To the reader: each result here is what a machine-learned model estimates the named functional would give, not a calculation or measurement. Some random noise has been added.

Modelling substitutional Sc on the B site and the Cr interstitial on neighbouring sites in BAs (F-43m) with estimated HSE06, one finds that the complex binding energy (sum of the two neutral formation energies minus that of the neutral pair) is 1.8 eV.
For the first-neighbour pair formed by the Te_O substitutional defect and the Sb_O substitutional defect in InGaZnO4, the estimated HSE06 neutral-state binding energy is 0.3 eV.
Property: neutral binding energy (referenced to the two isolated neutral defects, positive if pairing is favoured); system: the Fe_i defect next to a single Au atom replacing Zr in Hf0.5Zr0.5O2 in hafnia's polar orthorhombic form, with Hf and Zr in alternate (001) planes; estimated HSE06 value: 4.6 eV.
What does estimated HSE06 give for the binding energy (energy released when two neutral defects form a neutral pair) of the first-neighbour pair formed by a single Si atom replacing O and a single Y atom replacing Ge in quartz-type GeO2? 2.9 eV.
Evaluating the pair binding energy (neutral charge states, negative if unbound) for a single C interstitial and a single Cu interstitial in adjacent positions in the bulk hexagonal BN lattice with estimated HSE06 gives 4.4 eV.
If you need the defect binding energy (pair and separate parts all uncharged, positive means bound) for Ta at an interstitial site adjacent to the Cr-on-Ca substitution in CaF2, estimated HSE06 gives 3.69 eV.
When Ru at a site normally held by Ti and Ca occupying one Ti site side by side in anatase TiO2 is treated with estimated HSE06, the pair binding strength (energy by which the neutral pair lies below its separate neutral constituents) is 0.8 eV.
Turning to a single Si atom replacing S and a single Sc interstitial side by side in WS2 (P63/mmc), the estimated HSE06 binding energy (neutral pair relative to its separate neutral parts, positive if bound) amounts to 1.9 eV.
If you need the binding energy (neutral pair relative to its separate neutral parts, positive if bound) for the nearest-neighbour configuration of the P-on-Hf substitution and the Ta_i defect in Hf0.5Zr0.5O2 in hafnia's polar orthorhombic form, with Hf and Zr in alternate (001) planes, estimated HSE06 gives 4.0 eV.
Property: defect-pair binding energy; system: the Sb_Ga substitutional defect directly beside Sb occupying one In site in InGaZnO4 (P2/m) (remark: all defects neutral); estimated HSE06 value: -0.1 eV.
